Surrogate-model predictions

Compound & Functional & Remark & Work of separation [J/m²] \\
\hline
SnSe(100) (Pnma) covered by Cu$_2$O(110) (Pn$\bar{3}$m) & ML-estimated r²SCAN+rVV10 & - & 1.16 \\
Na(110) on Si-ended RuSi(111) (caesium chloride structure) & ML-estimated r²SCAN+rVV10 & this method has passed no lab check, and failed one on pairs that react & 1.64 \\
CuInS$_2$(103) (I$\bar{4}$2d) covered by Sr$_2$Ru$_3$O$_{10}$(100) (C2/m) & ML-estimated r²SCAN+rVV10 & this method failed a lab check: work of separation & 0.74 \\
Fm-3m CoSi2(111) on Pm-3m YPt3(111) & ML-estimated r²SCAN+rVV10 & - & 3.36 \\
P21/c La2Si2O7(011) on P21/c TaON(100) & ML-estimated r²SCAN+rVV10 & - & 0.86 \\
Au(110) (Fm$\bar{3}$m) covered by Pt$_2$Ge$_3$(201) (Pnma) & ML-estimated r²SCAN+rVV10 & - & 2.15 \\
Cmcm VB(111) on I4/mcm TiSb2(101) & ML-estimated r²SCAN+rVV10 & - & 2.57 \\
Sr$_2$Nb$_5$O$_9$(001) (P4/mmm) covered by YSi(001) (Cmcm) & ML-estimated r²SCAN+rVV10 & - & 1.37 \\
Re(10$\bar{1}$1) (P6$_3$/mmc) covered by CoGe(110) (C2/m) & ML-estimated r²SCAN+rVV10 & - & 4.48 \\
RuB$_2$(110) (Pmmn) covered by Ti$_5$Se$_4$(100) (I4/m) & ML-estimated r²SCAN+rVV10 & - & 1.87 \\
Ag(001) in contact with Mo-terminated Mo$_3$Si(001) & ML-estimated r²SCAN+rVV10 & this method has passed no lab check, and failed one on pairs that react & 2.41 \\
MgCN$_2$(01$\bar{1}$2) (R$\bar{3}$m) covered by AlGaN$_2$(010) (Pmc2$_1$) [wurtzite (10-10)] & ML-estimated r²SCAN+rVV10 & - & 1.46 \\
ZrPtGe(001) (Pnma) covered by Pd$_3$Te$_2$(110) (Cmcm) & ML-estimated r²SCAN+rVV10 & - & 2.89 \\
CaIn$_2$P$_2$(0001) (P6$_3$/mmc) covered by SrY$_2$O$_4$(001) (Pnma) & ML-estimated r²SCAN+rVV10 & - & 1.17 \\
NiCl$_2$(0001) (R$\bar{3}$m) covered by SrS(100) (Fm$\bar{3}$m) & ML-estimated r²SCAN+rVV10 & - & 0.31 \\
AuSn(10$\bar{1}$1) (P6$_3$/mmc) covered by Pt$_2$Si(112) (I4/mmm) & ML-estimated r²SCAN+rVV10 & - & 2.04 \\
Mg$_3$Sb$_2$(10$\bar{1}$1) (P$\bar{3}$m1) covered by AgCd$_2$GaS$_4$(010) (Pmn2$_1$) & ML-estimated r²SCAN+rVV10 & - & 0.63 \\
I4/m Hf5Te4(110) on Pm-3m Ti3InN(100) & ML-estimated r²SCAN+rVV10 & - & 1.62 \\
Zr$_2$Se(100) (Pnnm) covered by TaAs$_2$(20$\bar{1}$) (C2/m) & ML-estimated r²SCAN+rVV10 & - & 1.6 \\
Al$_4$C$_3$(0001) (R$\bar{3}$m) covered by Ba$_3$Nb$_2$O$_8$(0001) (R$\bar{3}$m) & ML-estimated r²SCAN+rVV10 & - & 0.43 \\
CaF$_2$(111) (Fm$\bar{3}$m) covered by BiNbO$_4$(010) (Pnna) & ML-estimated r²SCAN+rVV10 & - & 0.2 \\
Ti$_3$AlC(100) (Pm$\bar{3}$m) covered by Ta(110) (Im$\bar{3}$m) & ML-estimated r²SCAN+rVV10 & - & 4.29 \\
Fe(110) in contact with TiSi(210) & ML-estimated r²SCAN+rVV10 & this method has passed no lab check, and failed one on pairs that react & 4.08 \\
V$_3$B$_2$(110) (P4/mbm) covered by BaNbO$_3$(100) (Pm$\bar{3}$m) & ML-estimated r²SCAN+rVV10 & - & 3.16 \\